A fitted model's guesses for known or invented materials (not simulated directly):

With ML-HSE06+SOC, we obtain for the ZnTe/Al$_x$Ga$_{1-x}$Sb (x = 0.25) interface (substrate: GaSb(110)) (remark: this method failed a lab check) a valence band offset E$_v$(ZnTe) − E$_v$(Al$_{0.25}$Ga$_{0.75}$Sb) of -0.7 eV.

Calculations on the AlSb/AlAs interface (substrate: Al$_{0.4375}$Ga$_{0.5625}$As$_{0.625}$Sb$_{0.375}$(110)) with ML-HSE06+SOC (remark: this method failed a lab check) yield a valence band offset E$_v$(AlSb) − E$_v$(AlAs) of 1.1 eV.

With ML-HSE06+SOC, we obtain for Al0.8125Ga0.1875As/InP on ZnSe(001) (remark: this method failed a lab check) a valence band offset E$_v$(Al$_{0.8125}$Ga$_{0.1875}$As) − E$_v$(InP) of -0.1 eV.

Calculations on the GaAs$_{1-x}$P$_x$ (x = 0.1875)/In$_x$Al$_{1-x}$As (x = 0.25) interface (substrate: InP(001)) with ML-HSE06+SOC (remark: this method failed a lab check) yield a valence band offset E$_v$(GaAs$_{0.8125}$P$_{0.1875}$) − E$_v$(In$_{0.25}$Al$_{0.75}$As) of 0.5 eV.

Calculations on the In$_x$Ga$_{1-x}$As (x = 0.9375)/Hg$_{0.25}$Zn$_{0.1875}$Mg$_{0.5625}$Se interface (substrate: In$_{0.375}$Al$_{0.625}$As(001)) with ML-HSE06+SOC (remark: this method failed a lab check) yield a valence band offset E$_v$(In$_{0.9375}$Ga$_{0.0625}$As) − E$_v$(Hg$_{0.25}$Zn$_{0.1875}$Mg$_{0.5625}$Se) of 1.2 eV.

Calculations on the In$_{0.0625}$Ga$_{0.9375}$As$_{0.125}$Sb$_{0.875}$/CdSe interface (substrate: GaSb(110)) with ML-HSE06+SOC (remark: this method failed a lab check) yield a valence band offset E$_v$(In$_{0.0625}$Ga$_{0.9375}$As$_{0.125}$Sb$_{0.875}$) − E$_v$(CdSe) of 1.4 eV.

Calculations on Al0.375Ga0.625N/In0.375Ga0.625N on ZnO(0001) with ML-HSE06+SOC (remark: this method failed a lab check) yield a valence band offset E$_v$(Al$_{0.375}$Ga$_{0.625}$N) − E$_v$(In$_{0.375}$Ga$_{0.625}$N) of -0.5 eV.

With ML-HSE06+SOC, we obtain for the Al$_{0.25}$Ga$_{0.75}$As$_{0.375}$P$_{0.625}$/In$_{0.9375}$Al$_{0.0625}$As$_{0.125}$P$_{0.875}$ interface (substrate: AlP(001)) (remark: this method failed a lab check) a valence band offset E$_v$(Al$_{0.25}$Ga$_{0.75}$As$_{0.375}$P$_{0.625}$) − E$_v$(In$_{0.9375}$Al$_{0.0625}$As$_{0.125}$P$_{0.875}$) of -0.3 eV.

Calculations on Si0.625Ge0.34375Sn0.03125/Zn0.9375Mg0.0625Se on Ge(110) with ML-HSE06+SOC (remark: this method failed a lab check) yield a valence band offset E$_v$(Si$_{0.625}$Ge$_{0.34375}$Sn$_{0.03125}$) − E$_v$(Zn$_{0.9375}$Mg$_{0.0625}$Se) of 1.2 eV.

With ML-HSE06+SOC, we obtain for In0.625Ga0.375As/Al0.75Ga0.25As0.8125P0.1875 on GaAs(001) (remark: this method failed a lab check) a valence band offset E$_v$(In$_{0.625}$Ga$_{0.375}$As) − E$_v$(Al$_{0.75}$Ga$_{0.25}$As$_{0.8125}$P$_{0.1875}$) of 0.7 eV.

With ML-HSE06+SOC, we obtain for the Al$_x$Ga$_{1-x}$As (x = 0.75)/InAs$_{1-x}$P$_x$ (x = 0.875) interface (substrate: GaAs(001)) (remark: this method failed a lab check) a valence band offset E$_v$(Al$_{0.75}$Ga$_{0.25}$As) − E$_v$(InAs$_{0.125}$P$_{0.875}$) of -0.2 eV.

With ML-HSE06+SOC, we obtain for the Al$_x$Ga$_{1-x}$Sb (x = 0.1875)/Zn$_x$Cd$_{1-x}$Te (x = 0.9375) interface (substrate: MgSe(110)) (remark: this method failed a lab check) a valence band offset E$_v$(Al$_{0.1875}$Ga$_{0.8125}$Sb) − E$_v$(Zn$_{0.9375}$Cd$_{0.0625}$Te) of 0.8 eV.

Calculations on the In$_x$Al$_{1-x}$N (x = 0.1875)/Al$_x$Ga$_{1-x}$N (x = 0.5) interface (substrate: Al$_{0.375}$Ga$_{0.625}$N(0001)) with ML-HSE06+SOC (remark: this method failed a lab check) yield a valence band offset E$_v$(In$_{0.1875}$Al$_{0.8125}$N) − E$_v$(Al$_{0.5}$Ga$_{0.5}$N) of 0.1 eV.

Calculations on Al0.5625Ga0.4375As0.625P0.375/ZnS0.4375Se0.5625 on Ge(110) with ML-HSE06+SOC (remark: this method failed a lab check) yield a valence band offset E$_v$(Al$_{0.5625}$Ga$_{0.4375}$As$_{0.625}$P$_{0.375}$) − E$_v$(ZnS$_{0.4375}$Se$_{0.5625}$) of 0.8 eV.

Calculations on the Hg$_{0.6875}$Mg$_{0.3125}$Se$_{0.625}$Te$_{0.375}$/Hg$_{0.4375}$Zn$_{0.5625}$S$_{0.125}$Te$_{0.875}$ interface (substrate: ZnTe(001)) with ML-HSE06+SOC (remark: this method failed a lab check) yield a valence band offset E$_v$(Hg$_{0.6875}$Mg$_{0.3125}$Se$_{0.625}$Te$_{0.375}$) − E$_v$(Hg$_{0.4375}$Zn$_{0.5625}$S$_{0.125}$Te$_{0.875}$) of -0.3 eV.

Calculations on the Al$_x$Ga$_{1-x}$N (x = 0.625)/In$_{0.3125}$Al$_{0.4375}$Ga$_{0.25}$N interface (substrate: GaN(0001)) with ML-HSE06+SOC (remark: this method failed a lab check) yield a valence band offset E$_v$(Al$_{0.625}$Ga$_{0.375}$N) − E$_v$(In$_{0.3125}$Al$_{0.4375}$Ga$_{0.25}$N) of -0.5 eV.